Machine-learning estimates, not calculations

A defect pair of a Zn-on-Ga substitution and a La-on-Ga substitution (Zn_Ga–La_Ga) in gallium(III) arsenide was studied in ML-DFT-HSE06, where its binding energy for La_Ga⁰ + Zn_Ga¹⁻ ⇌ (La_Ga-Zn_Ga)¹⁻ (isolated defects minus complex) equals 0.06 eV.

A defect pair of a P-on-O substitution and a Hf-on-Si substitution (P_O–Hf_Si) in alpha-quartz silicon dioxide was studied in ML-predicted DFT-HSE06, where its binding energy for Hf_Si⁰ + P_O³⁺ + h⁺ ⇌ (Hf_Si-P_O)⁴⁺ (isolated defects minus complex) equals 2.87 eV.

Within surrogate DFT-HSE06, La on Sn's site next to La on Sn's site in α-SnO in P4/nmm is found to have a binding energy for La_Sn¹⁺ + La_Sn¹⁺ ⇌ (La_Sn-La_Sn)²⁺ (isolated defects minus complex) of -0.09 eV.

C on O's site next to interstitial Cu in monoclinic ZrO2 in P21/c was studied in ML-DFT-HSE06, where its binding energy for Fermi energy at the conduction band edge (isolated defects minus complex) equals 0.53 eV.

Within ML-predicted DFT-HSE06, a defect pair of Be at an interstitial site and a missing Hf atom (Beᵢ–V_Hf) in HZO in Pc, No. 7 (an ordered alloy) (remark: shallow levels aren't counted) is found to have a trap level Et − Ev (0/2-) of 1.46 eV.

I on O's site next to Zr on La's site in hexagonal La2O3 in P-3m1 was studied in ML-predicted DFT-HSE06, where its binding energy for I_O⁷⁺ + Zr_La¹⁺ ⇌ (I_O-Zr_La)⁸⁺ (isolated defects minus complex) equals 0.23 eV.

Within ML-estimated DFT-r2SCAN, Luᵢ diffusion in scandium(III) oxide in Ia-3, No. 206 (bixbyite, triply positive) is found to have a migration barrier of 2.21 eV.

Within ML-DFT-HSE06, a defect pair of vanadium at an interstitial site and a Cl-on-O substitution in α-aluminium oxide in R-3c, No. 167 (remark: shallow levels aren't counted) is found to have a trap depth Ec − Et (2+/1+) of 2.45 eV.